Predictions of a model fitted to DFT for materials that may not exist

With ML-hybrid DFT (HSE06), we obtain for CuPd7Se9 [C2/m] an estimated bandgap of 0.00 eV.